Formula	Theory	Remark	Work of separation [J/m²]
LaPd3 (100) (Pm-3m) deposited on SrF2 (111) (Fm-3m)	ML-r²SCAN+rVV10	this method failed a lab check	0.74
IrO2 (100) (P42/mnm) deposited on LaScO3 (100) (Pnma)	ML-r²SCAN+rVV10	this method failed a lab check	2.86